Learned estimates of DFT results (not calculations).

According to ML-r2SCAN, the (10-14) facet of rhombohedral Ra12HfTh2Cr3O24 (R-3c) (from the bulk band edges) has an ionization energy of 2.67 eV. At the ML-r2SCAN+rVV10 with HSE06 band edges level, the Ti2CCl2/monolayer h-BN contact (remark: this method failed a lab check) shows an electron barrier of 3.68 eV. At the ML-r2SCAN+rVV10 on a learned potential's paths level, Ho migration by the vacancy mechanism in Ho2Se3 (R-3m) (charge: 3, path: the easiest) shows a migration barrier of 1.38 eV. At the ML model of a learned potential level, a-Ga19Sb65S16 (at.%) shows a density of 5.43 g/cm³. According to ML-r2SCAN with HSE06 band edges, Pt3Pb on a Cd2SeTe (001) substrate (remark: this method failed a lab check) has an electron barrier of 0.11 eV. According to ML-r2SCAN, Ni2Ge on a Si (110) substrate, with Pd segregation has an interface energy of 0.09 J/m². At the ML-r2SCAN+rVV10 level, a Fe (110)/ZrSiO4 (101) (zircon structure) stack (remark: this method failed a lab check) shows a work of separation of 1.59 J/m². According to ML-r2SCAN+rVV10, orthorhombic LiNdSe2 (P212121) (remark: 4f levels left out) has an estimated band gap of 1.92 eV.